Predictions of a model fitted to DFT for known or invented materials (not calculations).

Formula; Symmetry; Case; Method; Remark; Result
SrNiF6(11-20) deposited on ErAuSn(110); -; -; ML-r²SCAN+rVV10; this method failed a lab check; work of separation 3.56 J m-2
1L-BiOBr/copper(100) interface; -; -; ML-r²SCAN+rVV10 with HSE06 band edges; this method failed a lab check; ΦBn -0.51 eV
In2GaAs3; #9; As interstitial (As(i)); ML-r²SCAN with HSE06 band edges; further charges may be stable; charge-state transition level (0/-) referenced to the VBM 0.76 eV
TaSc2Ca2C4; #2; -; ML-DFT (r2SCAN); without LO-TO splitting; ω_max(Γ) 929 cm⁻¹
Ru2K4OI10(001) surface; #139; from the bulk band edges; ML-hybrid DFT (HSE06); -; ionization potential 5.65 eV
amorphous Hf2Sc2O7 on monolayer MoS2; -; -; ML-r²SCAN with hybrid band edges; "a learned potential made the glass; this method failed a lab check"; electron tunneling barrier 2.60 eV
platinum diphosphide (110)/zinc selenide (110) interface; -; -; ML-r²SCAN+rVV10 with HSE06 band edges; -; valence band step from ZnSe to PtP2 0.57 eV
Zn0.1875Cd0.0625Mg0.75Te–indium antimonide heterointerface (substrate: CdTe(110)); -; -; ML-HSE06 + spin-orbit coupling; this method failed a lab check; valence band step from InSb to Zn0.1875Cd0.0625Mg0.75Te -1.26 eV